Q: What does ML-r2SCAN meta-GGA give for Rb₂GeW₃O₁₂ (Pm, No. 6) (at 300 K)?
A: The isotopically pure lattice thermal conductivity is 1.7 W/(m K).

Task: estimate the ML-r²SCAN on a learned potential's paths result for Va_Ru migration in RuSn (P2₁3, No. 198) (path: the easiest).
Answer: migration barrier 2.5 eV

Q: What does ML-r2SCAN meta-GGA give for amorphous Ge27Se64S9 (remark: a learned potential made the glass)?
A: The static dielectric constant is 7.4.

Q: What does ML-r2SCAN meta-GGA give for LiSr₂TcO₆ (I4/m, No. 87)?
A: The electronic permittivity is 5.3.

Q: What does ML-r2SCAN meta-GGA give for a crystalline Nb₃ZrC₄/amorphous Al₂O₃ stack (remark: a learned potential made the glass)?
A: The unrelaxed work of separation is 1.3 J/m².

Task: estimate the ML-GGA-PBEsol result for LaAu₉In₂ (R3̄m, No. 166).
Answer: phonon-limited resistivity at 300 K 53 μΩ cm

Q: What does ML-r2SCAN meta-GGA give for BaAgAl2Ge (C2/m)?
A: The bulk modulus is 55 GPa.

Q: What does ML-HSE06+SOC give for In0.0625Al0.125Ga0.8125As/In0.5Al0.5As0.5Sb0.5 on InP(001) (remark: this method failed a lab check)?
A: The electron barrier from the first layer into the second is 0.5 eV.

Task: estimate the ML-r2SCAN meta-GGA result for a crystalline MoC/amorphous Al₂O₃ stack, with 2 interfacial O atoms per nm² (remark: a learned potential made the glass; this method failed a lab check).
Answer: effective work function 4.3 eV

Q: What does ML-r²SCAN+rVV10 give for a KCl (100)/BaO (100) stack (remark: this method failed a lab check)?
A: The work of separation is 0.3 J/m².

Q: What does ML-r²SCAN+rVV10 with HSE06 band edges give for Pm-3m ScPd3(111) on P21/m TiS3(001), fit 2 (remark: this method failed a lab check)?
A: The electron barrier is 0.2 eV.

Q: What does ML-r2SCAN meta-GGA give for Pd₁₂IrSn₃ (Cm, No. 8)?
A: The plasma frequency is 3.0 eV.

Q: What does ML-r2SCAN meta-GGA give for As2S2Se (P-1)?
A: The bulk modulus is 13 GPa.

Task: estimate the ML-r²SCAN with hybrid band edges result for an amorphous SiO₁.₇₁N₀.₁₉/WSe₂ monolayer stack (remark: a learned potential made the glass; this method failed a lab check).
Answer: electron barrier 2.2 eV

Task: estimate the ML-r2SCAN meta-GGA result for amorphous zirconium-phosphorus (59 at.% Zr and 41 at.% P) (remark: a learned potential made the glass).
Answer: formation energy -1.1 eV/atom

Q: What does ML-r2SCAN meta-GGA give for Hf₅Ge₂Si₂ (Pnma, No. 62)?
A: The phonon-limited resistivity at 300 K is 63 μΩ cm.

Q: What does ML-r2SCAN meta-GGA give for a neutral vacant Ag site (Va_Ag) in TlAgSeO₄ (I4̄, No. 82) (Ag-rich)?
A: The defect formation energy is 1.1 eV.

Q: What does ML-r2SCAN meta-GGA give for the (0001) surface of LiAlP2Se6 (P-31c)?
A: The ionization energy is 6.3 eV.

Task: estimate the ML-r2SCAN meta-GGA result for Sc4Mg3Co (P4/mmm).
Answer: shear modulus 33 GPa

Task: estimate the ML-r2SCAN meta-GGA result for an isolated Rh solute atom in Hf (P6₃/mmc, No. 194).
Answer: heat of solution from its element -0.2 eV

Q: What does ML-r²SCAN+rVV10 with HSE06 band edges give for a film of LaCuOS (001) on LaCuOSe (101)?
A: The valence offset (film less substrate) is -0.2 eV.

Task: estimate the ML-r2SCAN meta-GGA result for CaGaIrSi₂ (I4̄m2, No. 119).
Answer: plasma frequency 4.2 eV

Task: estimate the ML-r²SCAN+rVV10 result for C₁₇H₁₃ClN₂OS (P1̄, No. 2).
Answer: mean electron mass 7 m_e

Task: estimate the ML-r2SCAN meta-GGA result for ordered Hf₀.₅Zr₁.₅Cu (P4/mmm, No. 123).
Answer: energy of formation -0.1 eV/atom